1. Mg1 S4 Tb2 [Pnma, orthorhombic], 300 K: ML-r²SCAN isotopically pure lattice thermal conductivity 3.7 W/m·K
2. Cd2 Se1 Te1 [Cm, monoclinic]: ML-r²SCAN and r²SCAN+rVV10 static dielectric constant ε0 10.4
3. Bi1 Sb3 Sc3 Ti9 [R3m, rhombohedral]: ML-r²SCAN+rVV10 elastic shear modulus 51 GPa
4. Ge1 La2 Pt3 Sn4 [Immm, orthorhombic]: ML-HSE estimated band gap 0.00 eV
5. amorphous Al58Si33Y9 oxide: an ML model of a learned potential density (d) 2.88 g/cc
6. K5 Mo4 Na3 O16 [P1, triclinic], substitutional Nd impurity at the Na site: ML-r²SCAN with HSE06 band edges (remark: further charges may be stable; 4f levels left out) charge-state transition level (+1/0) referenced to the VBM 4.97 eV
7. B2 Ba1 F8 [P-3m1, trigonal]: ML-r²SCAN and r²SCAN+rVV10 static dielectric constant ε0 5.41
8. Fe3 Ga1 [Pm-3m, cubic]: ML-r²SCAN average linear thermal expansion coefficient at 300 K 12.3 ppm/K
9. Ge4 Hf1 O17 Sr7 [P4/ncc, tetragonal]: ML-GW (G₀W₀@r²SCAN) estimated band gap 5.79 eV
10. Ca3 Cd1 O4 [R-3m, rhombohedral]: ML-r²SCAN static dielectric constant ε0 14.8
11. La1 Se3 Y1 [Cmcm, orthorhombic], (010) facet: ML-r²SCAN+rVV10 surface energy σ 0.83 J/m^2
12. Sr2La4In16Ga6Ag5 [Amm2]: ML-r²SCAN average linear thermal expansion coefficient at 300 K 17.5 ppm/K